This document contains no calculations or measurements, only machine-learned estimates of what each named method would give. Some random noise has been added.

According to ML-r2SCAN, the segregation energy (final minus initial energy as the dopant leaves the semiconductor interior for the best interface site) for an interstitial Li atom at the interface between FeB4 and SiGe(001) (remark: an idealized interface) equals about -0.59 eV.
Result for an interface between Sb and SiGe(110) containing one Zn atom in place of a host Si atom (remark: an idealized interface), ML-r2SCAN level, dopant segregation energy (positive if the dopant prefers the semiconductor interior to every interface site): -0.8 eV.
Using ML-r2SCAN, we find that the interfacial segregation energy (energy at the preferred interface site, taking the semiconductor interior as zero) for an extra W atom between lattice sites at the interface of Ge(111) with an overlayer of Bi (arsenic type) (remark: an idealized interface) is -1.2 eV.
For C at a site normally held by Si at the junction of Pd (fcc) and SiGe(110) (remark: an idealized interface), ML-r2SCAN gives the interface segregation energy as -0.7 eV.
For the segregation energy of interstitial Cr located at the SiGe(110)/HfIr3 boundary (remark: an idealized interface), ML-r2SCAN yields -1.74 eV.
Result for an interstitial Zr atom at the interface of CoSi on SiGe(001) (remark: an idealized interface), ML-r2SCAN level, segregation energy (negative when the best interface site is more stable than a site inside the semiconductor): -3.0 eV.
